Learned estimates of DFT results for possibly hypothetical materials

| Compound | Space group | Method | Result |
|---|---|---|---|
| Cu2CoSeO6 | C2/c | ML-hybrid DFT (HSE06) | optical permittivity ε_opt 5.0 |
| CoPb3Sb2O9 | #194 | ML-hybrid DFT (HSE06) | optical permittivity ε_opt 5.0 |
| Cu(NaSO3)2·2H2O | #14 | ML-hybrid DFT (HSE06) | optical permittivity ε_opt 2.4 |
| BaSr4O5 | R-3m | ML-DFT (r2SCAN) | high-frequency dielectric constant ε∞ (r2SCAN) 3.6 |
| Sr2Hf2BRhO9 | #33 | ML-DFT (r2SCAN) | high-frequency dielectric constant ε∞ (r2SCAN) 4.5 |
| AcNaSe2 | #12 | ML-DFT (r2SCAN) | high-frequency dielectric constant ε∞ (r2SCAN) 5.1 |
| ScMg2LiS4 | #10 | ML-hybrid DFT (HSE06) | optical permittivity ε_opt 5.5 |
| TaK3O4 | #31 | ML-hybrid DFT (HSE06) | optical permittivity ε_opt 2.4 |
| Au2WCr7Ho8O33 | #8 | ML-HSE06, on the structure from r2SCAN+U | optical permittivity ε_opt 5.2 |
| antipovite (Cu5O10P2) | - | ML-hybrid DFT (HSE06) | optical permittivity ε_opt 3.5 |
| strontium sulfite | #11 | ML-DFT (r2SCAN) | high-frequency dielectric constant ε∞ (r2SCAN) 3.0 |
| Hf3Li6As4S12 | #146 | ML-DFT (r2SCAN) | optical permittivity ε_opt 7.3 |